Machine-learning estimates, not calculations

surrogate HSE06 run on 2H-molybdenum disulfide [P6₃/mmc, #194], K–Fe complex (K_Mo–Feᵢ) finished: binding energy (positive if they attract) (K_Mo(-1) + Fe_i(+1) → K_Mo–Fe_i(0)) = 1.69 eV
estimated HSE06 run on InGaZnO₄ (IGZO) [P2/m, #10], Ca–Lu complex (Ca_Zn–Lu_Ga), chemically ordered alloy finished: binding energy (positive if they attract) (Fermi level at the valence band's top) = 0.04 eV